Calculated results with some random noise added

Compound; Space group; Case; Theory; Remark; Result
ordered zinc-blende In0.5Ga0.5As; -; diffusion of interstitial K, +1 charge state; approximate r²SCAN; -; migration barrier in all three dimensions 0.99 eV
InP; F-43m; Si migration by the vacancy mechanism, zinc-blende, on In's site, paired with a vacancy of In, charge -2; approximate r²SCAN; -; migration barrier in all three dimensions 3 eV
α-quartz germanium oxide; -; diffusion of interstitial Cr, +3 charge state, unpaired electrons: 3; approximate r²SCAN; -; migration barrier Em in the [0 0 1] direction 0.66 eV
MgO; Fm-3m; In migration by the interstitial mechanism, rock-salt, charge +3; approximate r²SCAN; In r2SCAN a form with the displaced host atom further from the guest, or the host further rearranged, lies up to 0.9 eV below the lowest compact form; migration barrier in all three dimensions 1.33 eV
fcc elemental silver; -; diffusion of interstitial N; approximate r²SCAN; -; migration barrier in all three dimensions 0.49 eV
LaAlO3; R-3c; Mg migration by the interstitial mechanism, rhombohedral, charge +2; approximate HSE; 2 of the search's elastic bands or relaxations gave no result, which could hide a lower path; migration barrier in all three dimensions 0.74 eV
zinc-blende gallium(III) phosphide; -; diffusion of interstitial Co, +1 charge state, unpaired electrons: 2; approximate r²SCAN; -; migration barrier in all three dimensions 0.4 eV
rhombohedral yttrium oxide fluoride; -; diffusion of interstitial Ag, +1 charge state; approximate HSE; -; migration barrier in all three dimensions 2.85 eV
Y2O3; Ia-3; Sb migration by the interstitial mechanism, bixbyite, charge +5; approximate r²SCAN; "r2SCAN's barrier changed by -0.42 eV from the smaller supercell to the larger, so it may not be converged in the cell's size; In r2SCAN a form with the displaced host atom further from the guest, or the host further rearranged, lies up to 0.3 eV below the lowest compact form"; migration barrier in all three dimensions 1.6 eV
anatase titania; -; diffusion of interstitial Mg, +2 charge state; approximate r²SCAN; -; migration barrier in all three dimensions 0.52 eV
fcc aluminium; -; diffusion of Al-site Cu via Al vacancies; approximate r²SCAN; -; migration barrier in all three dimensions 0.56 eV
zinc-blende cadmium(II) telluride; -; diffusion of interstitial Pd, neutral; approximate r²SCAN; -; migration barrier in all three dimensions 0.57 eV
tetragonal stannous oxide; -; diffusion of interstitial vanadium, +3 charge state; approximate r²SCAN; "The search reached its limit of time before it had tried every likely hop, so a lower path is likelier than usual; r2SCAN's barrier changed by +0.93 eV from the smaller supercell to the larger, so it may not be converged in the cell's size; The lowest form's or the saddle's largest moves, in the smaller cell and then in HSE06, add up to over 0.8 Å, so HSE06's value is less sure"; migration barrier in the (0 0 1) plane 1.8 eV
wurtzite gallium(III) nitride; -; diffusion of interstitial Mg, +2 charge state; approximate r²SCAN; -; migration barrier in all three dimensions 1.72 eV
zinc-blende boron monoarsenide; -; diffusion of interstitial P, -1 charge state; approximate r²SCAN; -; migration barrier in all three dimensions 1.43 eV
corundum aluminium oxide; -; diffusion of interstitial Ga, +1 charge state; approximate r²SCAN; -; migration barrier in all three dimensions 2.36 eV